These calculated values have been blurred a little, so none is exact.

The approximate DFT-r2SCAN value of the E(d = 4.57 Å) − E(nearest pair) for q = 0 (lowest found) for the Ag-F pair (AgZn–FO) in wurtzite zinc monoxide (P6$_{3}$mc, no. 186) is about 0.41 eV.
For reference, the approximate DFT-r2SCAN E(d = 4.3 Å) − E(nearest pair) for q = -2 (lowest found) for F on O's site next to a vacancy of In in bixbyite In2O3 (Ia-3) is 0.97 eV.
System: the Be-Sn pair (BeC–SnC) in carbon (C) (Fd$\bar{3}$m, no. 227); functional: approximate DFT-r2SCAN; E(d = 2.52 Å) − E(nearest pair) for q = -2 (lowest found): about -1.6 eV.
For reference, the approximate DFT-r2SCAN E(d = 4.5 Å) − E(nearest pair) for q = -4 (lowest found) for Ca on Ga's site next to a vacancy of Ga in wurtzite GaN (P63mc) (remark: Ca_Ga–v_Ga(-4) may not be converged; Ca_Ga–v_Ga can rearrange into a lower defect) is -0.37 eV.
According to approximate DFT-r2SCAN, the E(d = 3.89 Å) − E(nearest pair) for q = +1 (lowest found) for the C-P pair (CSi–PSi) in β-trisilicon tetranitride (P6$_{3}$/m, no. 176) equals about 0.32 eV.
The E(d = 4.71 Å) − E(nearest pair) for q = -2 (lowest found) for the Al-Ga pair (AlGe–GaGe) in diamond-cubic germanium, according to approximate DFT-r2SCAN, is about -0.6 eV.
We consider the F-Sn pair (FN–SnGa) in wurtzite gallium mononitride (P6$_{3}$mc, no. 186), for which the approximate DFT-r2SCAN E(d = 4.54 Å) − E(nearest pair) for q = +3 (lowest found) is -1.07 eV.
What does approximate DFT-r2SCAN give for the E(d = 4.77 Å) − E(nearest pair) for q = -1 (lowest found) of P on S's site next to a vacancy of S in 2H-MoS2 (P63/mmc)? -0.22 eV.
The approximate DFT-r2SCAN result for the E(d = 3.64 Å) − E(nearest pair) for q = 0 (lowest found) of a vacancy of Mg next to a vacancy of O in MgO (Fm-3m) is 1.1 eV.
